Estimated by a model fitted to DFT

4H-CSi, H at an interstitial site next to vanadium at an interstitial site / ML-predicted DFT-HSE06 / binding energy (positive if they attract) (H_i(+1) + vanadium_i(+1) → H_i–vanadium_i(+2)) 1.26 eV
SiGe, ordered as zinc blende (the real alloy is random), nearest-neighbour pair of one N atom in an interstitial position and the Li-on-Si substitution / ML-predicted HSE06 / binding energy with pair and constituents neutral 1.46 eV
diamond-cubic Ge, sulfur substituting for germanium next to an extra, interstitial potassium atom / ML-predicted HSE06 (remark: shallow levels aren't counted) / +1/0 charge-state transition energy above the VBM 0.74 eV
HfZrO4 [Pc], Te_O substitution next to tungsten on the hafnium site, an ordered alloy / ML-HSE06 / charge-conserving binding energy for Te_O(+2) + W_Hf(+2) → Te_O–W_Hf(+4) 0.06 eV
alpha-GaN, C on the Ga site next to W on the Ga site / surrogate HSE06 (remark: shallow levels aren't counted) / +4/+3 ionization level above the VBM 0.89 eV
polar orthorhombic HfO2 [Pca21], Cu atom at an interstitial site beside Sr replacing a Hf atom / ML-HSE06 (remark: shallow levels aren't counted) / +1/0 level relative to the VBM 1.02 eV
cuprite Cu2O, Re_Cu substitutional defect next to the Al-on-Cu substitution / ML-estimated HSE06 (remark: shallow levels aren't counted) / energy of the +2/+1 transition above the valence band top 0.99 eV
β-Ga2O3, Al on the Ga sublattice in the first coordination shell of Mo on the Ga sublattice / surrogate HSE06 / binding energy (positive if they attract) (between neutral defects) -0.01 eV
2H-MoS2 [P63/mmc], substitutional Ba on the Mo sublattice next to substitutional Se on the S sublattice / estimated HSE06 / neutral complex dissociation energy 0.2 eV
α-Al2O3 [R-3c], S on O's site next to Ti on Al's site / surrogate HSE06 / pair binding energy (S_O(0) + Ti_Al(+1) → S_O–Ti_Al(+1)) 0.36 eV
zinc-blende GaP, Zr on Ga's site next to interstitial Li / ML-HSE06 / binding energy (positive if they attract) (Zr_Ga(-1) + Li_i(+1) → Zr_Ga–Li_i(0)) 0.68 eV
C, Ag interstitial in the 0 charge state, diamond-cubic / ML-estimated r2SCAN / rate-limiting migration barrier 2.05 eV
zircon-type HfSiO4, Al on Si's site next to Cd on Si's site / ML-HSE06 / binding energy (positive if they attract) (Al_Si(-1) + Cd_Si(-1) → Al_Si–Cd_Si(-2)) -0.11 eV
rutile SnO2, Nb_Sn-Ni_i complex / surrogate HSE06 / binding energy (positive if they attract) (Nb_Sn(+1) + Ni_i(0) → Nb_Sn–Ni_i(+1)) 0.23 eV
rhombohedral perovskite LaAlO3, nearest-neighbour configuration of Ag substituting for La and Li at a site normally held by La / estimated HSE06 / binding energy for E_F pinned at mid-gap -0.29 eV
cubic boron arsenide [F-43m], As monovacancy complexed with the vanadium interstitial / estimated DFT-HSE06 (remark: shallow levels aren't counted) / (0/-) level relative to the valence band maximum 1.42 eV
c-In2O3, Ga at a site normally held by O next to one Sc atom in place of a host In atom / ML-predicted HSE06 (remark: shallow levels aren't counted) / transition level above valence band (+3/+1) 1.97 eV
wurtzite AlN, Sr in interstitial configuration with charge +2 / ML-predicted HSE06 / activation energy for migration 1.17 eV
quartz (SiO2) [P3221], interstitial Li beside Se in place of one O atom / ML-estimated HSE06 / binding energy (positive if they attract) (Fermi level at the valence band's top) -1.56 eV
tetragonal SrTiO3, single Ge atom replacing Sr directly beside a single Cr interstitial / ML-HSE06 (remark: shallow levels aren't counted) / transition level for 0/-1 relative to the VBM 3.21 eV
CuAu-I ordered InGaAs2 [P-4m2], 1NN complex of a single Br atom replacing As with La on the In sublattice, an ordered alloy / estimated HSE06 / binding energy (Fermi level at the conduction band's bottom) 0.17 eV
bixbyite Y2O3, interstitial Ar in charge state 0 / ML-predicted HSE06 / migration barrier 1.28 eV
orthorhombic Si2N2O, Mo on Si's site next to S on N's site / ML-HSE06 / equilibrium binding energy at the valence band's top -1.38 eV
monoclinic ZrO2, substitutional W on the Zr site paired with Re on the Zr sublattice at nearest-neighbour distance / estimated HSE06 (remark: shallow levels aren't counted) / transition level for +1/0 relative to the VBM 3.69 eV